Rough figures, taken from calculations and perturbed at random

With approximate HSE06, we obtain for the F_i-F_i complex in monoclinic ZrO2 (remark: the host may rearrange around F_i–F_i(0); the host may rearrange around F_i(0); F_i can rearrange into a lower defect) a binding energy for all-neutral constituents of 1.08 eV.
With approximate HSE06, we obtain for a Lu atom occupying a Hf site paired with a S atom occupying an O site in monoclinic HfO2 [P21/c] (remark: Lu_Hf–S_O(+7) may not be converged; the host may rearrange around Lu_Hf–S_O(+5); Lu_Hf–S_O(+5) may not be converged; a level of Lu_Hf–S_O may be missing) a ε(+7/+5) − E_V of 1.09 eV.
With approximate HSE06, we obtain for one B atom in place of a host Si atom adjacent to interstitial Fe in diamond cubic Si a +1/0 thermodynamic level (from VBM) of 0.13 eV.
With approximate HSE06, we obtain for the Ru interstitial, q = +1 in YF3 [Pnma] (orthorhombic, unpaired electrons: 1) an activation energy for migration (along [0 1 0]) of 1.45 eV.
With approximate HSE06, we obtain for Hf on La's site next to N on O's site in hexagonal La2O3 [P-3m1] (remark: the host may rearrange around Hf_La–N_O(+6); Hf_La–N_O(+6) may not be converged; the host may rearrange around N_O(+5); N_O(+5) may not be converged) a binding energy (positive if they attract) (Hf_La(+1) + N_O(+5) → Hf_La–N_O(+6)) of 0.47 eV.
Calculations on B on Si's site next to C on Si's site in α-quartz SiO2 with approximate HSE06 yield a position of the 0/-1 level above the VBM of 3.34 eV.
Calculations on N at a site normally held by O paired with the Ge_Y substitutional defect at nearest-neighbour distance in C-type Y2O3 with approximate HSE06 (remark: some electrons of Ge_Y–N_O(-3) may be the host's own) yield a -2/-3 level relative to the VBM of 5.48 eV.
Calculations on the 1NN complex of C on the N sublattice with the Be-on-B substitution in h-BN [P63/mmc] with approximate HSE06 yield a position of the 0/-1 level above the VBM of 1.98 eV.
With approximate HSE06, we obtain for the N vacancy beside Hf in place of one Si atom in β-Si3N4 [P63/m] a complex binding energy for total charge +1 of 1.4 eV.
With approximate HSE06, we obtain for the nearest-neighbour configuration of N at a site normally held by O and Ga substituting for Al in θ-Al2O3 a +1/0 level relative to the VBM of 0.7 eV.
Calculations on O replacing a N atom paired with the N vacancy in wurtzite GaN with approximate HSE06 yield a binding energy evaluated at the valence band's top of -1.2 eV.
With approximate HSE06, we obtain for a complex of W at a site normally held by In and N at a site normally held by O at nearest-neighbour separation in InGaZnO4 [P2/m] (an ordered alloy) a binding energy (positive if they attract) (between neutral defects) of 2.06 eV.
With approximate HSE06, we obtain for a H_i interstitial beside P in place of one Si atom in zircon, ZrSiO4 a complex binding energy for total charge +2 of -0.42 eV.
Calculations on ruthenium migration by the vacancy mechanism in Ir [Fm-3m] (fcc, on Ir's site, paired with a vacancy of Ir) with approximate r2SCAN yield a rate-limiting migration barrier (in all three dimensions) of 3.04 eV.
With approximate HSE06, we obtain for a complex of a S_Ge substitution and Si on the Ge site in germanium a location of ε(+1/0) above the valence band edge of 0.84 eV.
With approximate r2SCAN, we obtain for Na atom at an interstitial site in charge state +1 in HfSiO4 (zircon-type) a migration enthalpy (along [0 0 1]) of 0.63 eV.